Estimates for ideal, clean interfaces

Within ML-predicted r2SCAN+rVV10, Ta(110) in contact with WO2(100) (tugarinovite type) (remark: this method has passed no lab check, and failed one on pairs that react) is found to have a W_sep of 3.3 J/m^2.